| formula | symmetry | case | theory | heat of solution from its element [eV] |
|---|---|---|---|---|
| cubic Ga (gallium) | Fd3̄m, #227 | dilute Bi solute | ML-DFT-r2SCAN | 1.15 |